Surrogate-model predictions for possibly hypothetical materials.

Calculations on lithium fluoride (Li<sub>7</sub>F<sub>8</sub>) in Cm, #8 with ML-r2SCAN+D4 (remark: without LO-TO splitting) yield a highest phonon wavenumber at q = 0 (without LO–TO splitting) of 578 cm^-1. With ML-r2SCAN+rVV10, we obtain for yttrium lanthanum manganese selenide (Y<sub>2</sub>LaMnSe<sub>5</sub>) in Cmc2<sub>1</sub>, #36 (remark: without LO-TO splitting) a highest phonon wavenumber at q = 0 (without LO–TO splitting) of 256 cm^-1. With ML-r2SCANh, we obtain for magnesium mercury sulfide (Mg<sub>2</sub>HgS<sub>3</sub>) in Fdd2, #43 (remark: without LO-TO splitting) a highest phonon wavenumber at q = 0 (without LO–TO splitting) of 370 cm^-1. Calculations on titanium lead oxide (TiPbO<sub>3</sub>) in R-3, #148 with ML-r2SCANh (remark: without LO-TO splitting) yield a highest phonon wavenumber at q = 0 (without LO–TO splitting) of 705 cm^-1. Calculations on Rb7NaAl8F32 in P-1 with ML-r2SCAN (remark: without LO-TO splitting) yield a highest phonon wavenumber at q = 0 (without LO–TO splitting) of 725 cm^-1. Calculations on ordered Hg<sub>0.5</sub>Mg<sub>0.5</sub>S in Pmn2<sub>1</sub>, #31 with ML-r2SCAN (remark: without LO-TO splitting) yield a highest phonon wavenumber at q = 0 (without LO–TO splitting) of 353 cm^-1. With ML-r2SCAN, we obtain for Li8CO6 in P-1 (remark: without LO-TO splitting) a highest phonon wavenumber at q = 0 (without LO–TO splitting) of 1257 cm^-1. Calculations on CoTi<sub>7</sub>O<sub>10</sub>F<sub>8</sub> in P-1, #2 with ML-PBEsol+U (remark: without LO-TO splitting) yield a highest phonon wavenumber at q = 0 (without LO–TO splitting) of 776 cm^-1.